BaMgMoO5 (barium magnesium molybdenum oxide) [P63/mmc] by ML-r²SCAN+rVV10 -> G-modulus 45 GPa
intermetallic PtPd2 (100) [I4/mmm] by ML-DFT (r2SCAN) -> E_vac − E_F 5.0 eV